Approximate values from a learned model for known or invented materials.

We ran ML-r2SCAN with HSE06's shift on amorphous (Al₂O₃)₀.₂₃₈(SiO₂)₀.₃₄(BaO)₀.₂₉₉(B₂O₃)₀.₁₂₂ (remark: a learned potential made the glass; this method failed a lab check) and found that its predicted Tauc gap is 6.23 eV.
When BaY₄O₉ [Cmc2₁, orthorhombic] is calculated with ML-r2SCAN, the electronic permittivity by r2SCAN is 3.80.
We ran ML-HSE06+SOC on the junction between In₀.₄₃₇₅Al₀.₄₃₇₅Ga₀.₁₂₅P and ZnMgSe (Zn fraction 0.9375), coherently strained to (001)-oriented InP (remark: this method failed a lab check) and found that its electron barrier from the first layer into the second is -0.06 eV.
When V_Au× in K₃AuO₂ [P4₂/mnm, tetragonal] (gold-rich environment) is calculated with ML-r2SCAN, the formation energy is 2.08 eV.